ML estimates for known or invented materials (not calculations):

- hexagonal Y$_{6}$Mg$_{2}$Ga (P$\bar{6}$2m): ML-r2SCAN shear modulus of elasticity 24.7 GPa
- amorphous Ti49Ge27Ta24 oxide: ML-r²SCAN+rVV10 (remark: a learned potential made the glass) mass density 4.97 g cm⁻³
- Mo, Al at infinite dilution: ML-r2SCAN solution energy E$_{sol}$ (elemental solute reference) -0.65 eV
- monoclinic Ni$_{5}$Ge$_{7}$RuPt$_{2}$W(010) surface (Cm): ML-r2SCAN work function 4.81 eV
- amorphous Zn55In34Ga11 oxide: ML-r2SCAN (remark: a learned potential made the glass) static dielectric constant ε$_{0}$ 13.9
- orthorhombic PH$_{2}$F$_{3}$ (Imm2): ML-r²SCAN+rVV10 incompressibility 11.3 GPa
- monoclinic Ti$_{2}$CuAs(101) surface (P2$_{1}$/m): ML-r2SCAN r²SCAN ΔE$_{ads}$(H) -0.91 eV
- cubic zinc selenide (100) grown on β-PbF$_{2}$ (111): ML-r²SCAN+rVV10 with HSE06 band edges valence-band edge of ZnSe above that of PbF$_{2}$ 2.56 eV